Machine-learning estimates

Formula  Space group  Method  Remark  Result
MgCu₂Se₃  #146  ML-r2SCAN+rVV10  -  first-moment Debye temperature 300 K
La₂Pd₂SbP  #156  ML-r²SCAN  -  unscreened free-carrier plasma energy ħω_p 1.72 eV
KY(SeO4)2  P-3  ML-r²SCAN  -  conduction-band density-of-states effective mass 0.67 mₑ
Gd₂₄ScGa₇O₄₈  #2  ML-r²SCAN  -  integrated molar absorption coefficient of the strongest IR band 4718 km/mol
Ca₂AgLaO₆  #14  ML-r²SCAN  -  longitudinal elastic wave velocity (vl) 5.75 km/s
Y5AuSn4  P4/mmm  ML-r²SCAN  -  electronic density of states at the Fermi level N(EF) 0.544 per eV per atom
a-Ni₃₀B₆₄P₆ (at.%)  -  ML-r²SCAN  a learned potential made the glass  mean number of nearest neighbours 9.3
ScHf2Rh5  Pbam  ML-r²SCAN  -  wavelength of the reflectance dip 459 nm